crystal & symmetry & system & method & remark & result \\
\hline
orthorhombic Ga2ZnSiO6 & Cmcm, #63 & (110) facet, from the bulk band edges & ML-r2SCAN & - & ionization energy 7.74 eV \\
rhombohedral InBi3O6 & R-3, #148 & N_O, defect formation energy minimized over growth conditions & ML-r2SCAN with HSE06 band edges & further charges may be stable & formation energy with Fermi level in mid gap 2.54 eV \\
YEr3Si3H9I & R-3m & - & ML-HSE06 & 4f levels left out & predicted band gap 0.24 eV \\
rock-salt LiF (100) on a trigonal CaMg2Bi2 (0001) substrate & - & - & ML-r2SCAN+rVV10 & this method failed a lab check & work of separation 0.38 J/m² \\
monoclinic Mg2SrGe2As4Se & Cc, #9 & - & ML-HSE06 & - & predicted band gap 1.48 eV \\
CuAl3O5 & P63/mmc & (0001) surface & ML-r2SCAN & - & ionization energy 4.61 eV \\
hexagonal TiRb2Ge3O9 & P6_3/m, #176 & - & ML-r2SCAN & - & hole mass 3.9 m_e \\
rhombohedral Ba2BiSbO6 (01-12)/cubic GaN (111)A heterojunction & - & - & ML-r2SCAN+rVV10 with HSE06 band edges & - & valence offset (film less substrate) 0.69 eV \\
cubic Sc3InN (111) on a pyrite-type RuTe2 (111) substrate & - & - & ML-r2SCAN+rVV10 & this method failed a lab check & work of separation 2.93 J/m² \\
tetragonal Al2CuAgS4 & I-42m, #121 & H_i, defect formation energy minimized over growth conditions & ML-r2SCAN with HSE06 band edges & further charges may be stable & formation energy with Fermi level in mid gap 1.85 eV \\
Pd (001) on β-gallia-structured Al2O3 (100) & - & - & ML-r2SCAN+rVV10 with HSE06 band edges & - & electron barrier 3.07 eV \\
amorphous Ge0.4Te0.38Se0.22 & - & - & ML-r2SCAN+rVV10 & a learned potential made the glass & density 5.08 g/cm³ \\
monoclinic Zr3DyN2 & P2/m, #10 & - & ML-r2SCAN & 4f levels left out & predicted band gap 0.00 eV \\
BaAl2Se2S2 & Cccm & - & ML-r2SCAN & - & mean electron mass 0.60 m_e \\
a-SiO2/(Eu,Rb)Ox/a-HfO2 (Eu:Rb = 50:50 in the interlayer) & - & - & ML-r2SCAN & a learned potential made the glass; this method failed a lab check; the HfO2 is largely crystalline & threshold shift -1.302 V \\
orthorhombic ScKO2 & Pna2_1, #33 & - & ML-r2SCAN & - & electronic permittivity 2.93 \\
hexagonal Ca5As3H & P6_3/mcm, #193 & - & ML-r2SCAN & - & electronic permittivity 8.6 \\
amorphous W57Sn30Si13 oxide & - & - & ML-r2SCAN & a learned potential made the glass & static dielectric constant 9.5 \\
Li4CuAl3O8 & R-3m & (0001) surface, from the bulk band edges & ML-r2SCAN & - & ionization energy 3.58 eV \\
tetragonal VNa3O4 & I-42m, #121 & neutral Va_O, oxygen chemical potential at its upper limit & ML-r2SCAN+U & - & defect formation energy 5.45 eV \\
VB in contact with Si (110) & - & - & ML-r2SCAN with HSE06 band edges & this method failed a lab check & electron barrier 0.52 eV \\
β-AlGaO3–β-In0.5Al1.5O3 heterointerface on a (001) β-Al0.75Ga1.25O3 substrate & - & - & an ML model of a dielectric-dependent hybrid with spin–orbit coupling & this method failed a lab check & electron barrier from the first layer into the second -0.19 eV \\
SrAgPd6 & P4/mmm & (101) surface & ML-r2SCAN & - & work function 3.80 eV \\
bilayer Mn2As2S5 & - & - & ML-r2SCAN+rVV10 & this method failed a lab check & work of separation 0.321 J/m² \\